Estimated by a model fitted to DFT

formula & symmetry & case & method & migration barrier [eV] \\
\hline
lanthanum oxide & P-3m1 & diffusion of interstitial bismuth, hexagonal, +5 charge state & estimated r2SCAN & 1.77 \\